Machine-learning estimates, not calculations

## zinc blende ZnTe, Ni interstitial neighboring substitutional Sn on the Zn site (Ni_{i}–Sn_{Zn})
ML-HSE results
remark: shallow levels aren't counted
transition level (+2/0) above Ev: 0.89 eV

## zinc blende Si0.5Ge0.5, Na interstitial neighboring a K interstitial (Na_{i}–K_{i}), ordered alloy
surrogate HSE results
binding energy ((K_{i}–Na_{i})⁰ formed from K_{i}⁺¹ + Na_{i}⁺¹ + 2 e⁻, positive if bound): 0.09 eV

## BAs (#216), diffusion of interstitial I, zinc-blende, -1 charge state
estimated r²SCAN results
migration barrier: 1.61 eV

## C (Fd-3m), N on C's site next to interstitial Co
ML-HSE results
remark: shallow levels aren't counted
donor level (+1/0) above Ev: 2.28 eV

## zinc blende GaP, substitutional S on the P site neighboring substitutional Re on the Ga site (S_{P}–Re_{Ga})
surrogate HSE results
remark: shallow levels aren't counted
donor level (+1/0) above Ev: 1.39 eV

## Sc2O3 (Ia-3), Pt migration by the interstitial mechanism, bixbyite, charge +2
ML-predicted r²SCAN results
migration barrier: 1.83 eV

## anatase TiO2 (I41/amd), Ca on Ti's site next to Ta on Ti's site
ML-HSE results
remark: shallow levels aren't counted
double donor level (+2/+1) above Ev: 0.68 eV

## rutile GeO2 (P42/mnm), Sn on Ge's site next to a vacancy of Ge
ML-estimated HSE results
binding energy ((Sn_{Ge}–Va_{Ge})⁻² formed from Sn_{Ge}⁰ + Va_{Ge}⁻², positive if bound): 0.39 eV

## alpha-Al2O3 (R-3c), C on O's site next to S on O's site
estimated HSE results
remark: shallow levels aren't counted
triple donor level (+3/+2) above Ev: 1.93 eV

## tetragonal SrTiO3 (#140), substitutional Y on the Sr site neighboring substitutional Be on the Sr site (Y_{Sr}–Be_{Sr})
surrogate HSE results
binding energy (neutral defects, positive if bound): -0.05 eV

## baddeleyite (ZrO2), N interstitial neighboring substitutional Zn on the Zr site (N_{i}–Zn_{Zr})
ML-predicted HSE results
binding energy (neutral defects, positive if bound): 4.14 eV

## low quartz (SiO2), Li interstitial neighboring a F interstitial (Li_{i}–F_{i})
surrogate HSE results
binding energy (neutral defects, positive if bound): 6.88 eV

## 4H-SiC (P63mc), Mg on Si's site next to Si on C's site
ML-predicted HSE results
binding energy (neutral defects, positive if bound): 1.42 eV

## CdTe (#216), diffusion of interstitial Pt, zinc-blende, neutral
ML-estimated HSE results
migration barrier: 0.69 eV

## In2O3 (#206), diffusion of interstitial Al, bixbyite, +1 charge state
ML-r²SCAN results
migration barrier: 1.29 eV

## beta-Ga2O3, substitutional Sb on the Ga site neighboring substitutional C on the O site (Sb_{Ga}–C_{O})
surrogate HSE results
remark: shallow levels aren't counted
donor level (+1/0) above Ev: 2.74 eV

## YF3 (#62), diffusion of interstitial As, orthorhombic, +3 charge state
ML-r²SCAN results
migration barrier: 1.8 eV

## B4 ZnO, C interstitial neighboring substitutional Li on the Zn site (C_{i}–Li_{Zn})
ML-HSE results
remark: shallow levels aren't counted
acceptor level (0/−1) above Ev: 2.49 eV

## sinoite (Si2N2O), substitutional Ge on the Si site neighboring substitutional F on the O site (Ge_{Si}–F_{O})
ML-estimated HSE results
binding energy ((F_{O}–Ge_{Si})⁺¹ formed from F_{O}⁺¹ + Ge_{Si}⁰, positive if bound): 0.24 eV

## 2H-AlN, substitutional Zn on the Al site neighboring substitutional I on the N site (Zn_{Al}–I_{N})
estimated HSE results
remark: shallow levels aren't counted
transition level (+1/−1) above Ev: 4.92 eV

## diamond-cubic Ge, Cr interstitial neighboring substitutional C (Cr_{i}–C_{Ge})
ML-predicted HSE results
remark: shallow levels aren't counted
donor level (+1/0) below Ec: 0.26 eV

## rutile SnO2 (#136), substitutional Cu on the Sn site neighboring substitutional Al on the Sn site (Cu_{Sn}–Al_{Sn})
surrogate HSE results
binding energy ((Al_{Sn}–Cu_{Sn})⁻³ formed from Al_{Sn}⁻¹ + Cu_{Sn}⁻², positive if bound): -0.34 eV

## c-Si, Na interstitial neighboring substitutional Re (Na_{i}–Re_{Si})
ML-HSE results
binding energy (neutral defects, positive if bound): 0.45 eV

## β-Si3N4, substitutional Ti on the Si site neighboring substitutional In on the Si site (Ti_{Si}–In_{Si})
ML-estimated HSE results
remark: shallow levels aren't counted
acceptor level (0/−1) above Ev: 0.52 eV